These calculated values have been blurred a little, so none is exact

{"compound": "monoclinic HfO2", "space_group": "P21/c", "system": "one La atom in place of a host Hf atom immediately neighbouring one La atom in place of a host Hf atom", "method": "approximate HSE06", "remark": "the host may rearrange around La_Hf–La_Hf(+1); a lower state of La_Hf–La_Hf(+1) may be missing; the host may rearrange around La_Hf–La_Hf(0)", "charge transition level (+1/0) below the conduction band minimum [eV]": 5.45}
{"compound": "4H-SiC", "space_group": "P63mc", "system": "nearest-neighbor pair of a H atom at an interstitial site and a H interstitial", "method": "approximate HSE06", "+2/0 level below the conduction band minimum [eV]": 2.48}